Estimates for ideal, clean interfaces

tetragonal MnPd (110)/cubic BaZrO3 (110) junction / ML-estimated r2SCAN+rVV10 (remark: this method failed a lab check: work of separation) / work of separation 1.34 J/m²
cubic YRh2 (110)/cubic MgPd (110) junction / ML-estimated r2SCAN+rVV10 / work of separation 2.79 J/m²
orthorhombic NiGe (001)/rhombohedral BaSnF6 (10-10) junction / ML-estimated r2SCAN+rVV10 (remark: this method failed a lab check: work of separation) / work of separation 0.32 J/m²
orthorhombic PdSi (011)/monoclinic Pd7Se2 (001) junction / ML-estimated r2SCAN+rVV10 / work of separation 3.08 J/m²
cubic YbHg (100)/cubic BN (110) junction / ML-estimated r2SCAN+rVV10 (remark: this method failed a lab check: work of separation) / work of separation 1.73 J/m²
tetragonal TiAl (101)/cubic NiAl (110) junction / ML-estimated r2SCAN+rVV10 / work of separation 3.33 J/m²
tetragonal In (110)/rhombohedral Bi (01-12) junction / ML-estimated r2SCAN+rVV10 / work of separation 0.81 J/m²
P21/m MoTe2(001) on Fm-3m Mg2Sn(110) / ML-estimated r2SCAN+rVV10 (remark: this method failed a lab check: work of separation) / work of separation 0.41 J/m²
orthorhombic Ni2Si (101)/tetragonal NbIr (101) junction / ML-estimated r2SCAN+rVV10 / work of separation 4.11 J/m²
tetragonal V5Si3 (100)/tetragonal NbIr (100) junction / ML-estimated r2SCAN+rVV10 / work of separation 5.38 J/m²
I4/m Ga2Te5(101) on P-4m2 InGaSb2(100) [zincblende (110)] / ML-estimated r2SCAN+rVV10 / work of separation 0.52 J/m²
tetragonal Ta2B (001)/tetragonal ZrAl3 (001) junction / ML-estimated r2SCAN+rVV10 / work of separation 4.27 J/m²
cubic TbHg (100)/tetragonal CuAlTe2 (001) junction / ML-estimated r2SCAN+rVV10 (remark: this method failed a lab check: work of separation) / work of separation 2.06 J/m²
tetragonal CuAl2 (101)/tetragonal TaO2 (101) junction / ML-estimated r2SCAN+rVV10 / work of separation 1.69 J/m²
rhombohedral BaTiO3 (11-20)/orthorhombic K2SO4 (100) junction / ML-estimated r2SCAN+rVV10 / work of separation 0.51 J/m²
orthorhombic Ag3Sn (100)/orthorhombic CaH2 (011) junction / ML-estimated r2SCAN+rVV10 (remark: this method failed a lab check: work of separation) / work of separation 0.84 J/m²
cubic Co2MnSn (100)/rhombohedral KDyS2 (10-14) junction / ML-estimated r2SCAN+rVV10 (remark: this method failed a lab check: work of separation) / work of separation 1.74 J/m²
tetragonal Ta2Si (211)/orthorhombic Ti3B4 (001) junction / ML-estimated r2SCAN+rVV10 / work of separation 3.43 J/m²
hexagonal NiSb (10-11)/cubic ZnS (110) junction / ML-estimated r2SCAN+rVV10 (remark: this method failed a lab check: work of separation) / work of separation 0.95 J/m²
R-3m Al4C3(0001) on R-3m Sb2Te2Se(0001) / ML-estimated r2SCAN+rVV10 / work of separation 0.37 J/m²
hexagonal Pd2Si (0001)/rhombohedral Ge4As2Te7 (0001) junction / ML-estimated r2SCAN+rVV10 (remark: this method failed a lab check: work of separation) / work of separation 1.12 J/m²
tetragonal Nb4O5 (100)/monoclinic MoTe2 (001) junction / ML-estimated r2SCAN+rVV10 / work of separation 1.08 J/m²
cubic ErAs (100)/tetragonal CdAs2 (100) junction / ML-estimated r2SCAN+rVV10 (remark: this method failed a lab check: work of separation) / work of separation 0.79 J/m²
trigonal CaI2 (0001)/rhombohedral LaCuO2 (01-12) junction / ML-estimated r2SCAN+rVV10 / work of separation 0.25 J/m²